Estimates for ideal, clean interfaces

LaZn(110) (Pm-3m)/K2Se3(100) (Cmc2_1) interface by ML-estimated r²SCAN+rVV10 (remark: this method failed a lab check: work of separation) -> work of separation per unit area 1.8 J/m2
I4/mcm Co2B(101) on R-3 Y6WO12(01-12) by ML-estimated r²SCAN+rVV10 (remark: this method failed a lab check: work of separation) -> work of separation per unit area 1.38 J/m2
Sn(110) (I4_1/amd)/LuMg(110) (Pm-3m) interface by ML-estimated r²SCAN+rVV10 -> work of separation per unit area 2.2 J/m2
TiS3(10-1) (P2_1/m)/Si(100) (Fd-3m) interface by ML-estimated r²SCAN+rVV10 -> work of separation per unit area 1.56 J/m2
R-3m RbSmSe2(0001) on F-43m GaP(111)B by ML-estimated r²SCAN+rVV10 -> work of separation per unit area 0.51 J/m2
LuPd(110) (Pm-3m)/Nb4AlC3(0001) (P6_3/mmc) interface by ML-estimated r²SCAN+rVV10 -> work of separation per unit area 3.37 J/m2
Mo3Ge(100) (Pm-3n)/Ta3B2(100) (P4/mbm) interface by ML-estimated r²SCAN+rVV10 -> work of separation per unit area 5.12 J/m2
Ni5Ge3(100) (C2)/Sc2C(01-11) (P-3m1) interface by ML-estimated r²SCAN+rVV10 -> work of separation per unit area 3.36 J/m2